ML-r2SCAN and r2SCAN+rVV10 predicts that Sr3Ag2S4 (#12) has an ε(0) of 13.0.
ML-r2SCAN predicts that a (0001)-oriented surface of Cs3EuSb2O6 (#164) has an E_vac − E_VBM of 2.85 eV.
ML-HSE06 gives RbBa2Sb4H2S11 (#63) a predicted band gap of 1.34 eV.
ML-r2SCAN+rVV10 predicts that amorphous Hf76La13K11 oxide (remark: a learned potential made the glass) has a Young's modulus of 116 GPa.